Surrogate-model predictions

At the ML-estimated HSE06 level, the first-neighbour pair formed by substitutional Be on the Y site and the F_O substitutional defect in bixbyite Y2O3 shows a binding energy with pair and constituents neutral of 4.76 eV.
According to surrogate HSE06, a nearest-neighbor pair of a Fe interstitial and substitutional Si on the Ga sublattice in wurtzite GaN has an energy gain upon Si_Ga(+1) + Fe_i(+2) → Si_Ga–Fe_i(+3) of -1 eV.
At the ML-predicted HSE06 level, a nearest-neighbor pair of an oxygen interstitial and magnesium at a hafnium site in monoclinic HfO2 (remark: shallow levels aren't counted) shows a ε(0/-2) referenced to the valence band edge of 1.73 eV.
At the ML-HSE06 level, Ag on Si's site next to In on Si's site in diamond cubic Si (Fd-3m) shows a charge-neutral pair binding energy of 1.4 eV.
According to ML-predicted HSE06, a Cl_C substitution next to a S atom occupying a C site in 4H-SiC has an energy released by the reaction Cl_C(0) + S_C(+1) → Cl_C–S_C(+1) of 0.85 eV.
According to ML-estimated HSE06, C on Al's site next to Nb on Al's site in wurtzite AlN has a binding energy (positive if they attract) (between neutral defects) of 1.88 eV.
According to surrogate HSE06, the C_As-Sr_Ga complex in ZB GaAs has a binding energy evaluated at mid-gap of 0.03 eV.
At the ML-r2SCAN level, Ta in interstitial configuration with charge +5 in Sc2O3 (Ia-3) (bixbyite) shows a rate-limiting migration barrier of 2.35 eV.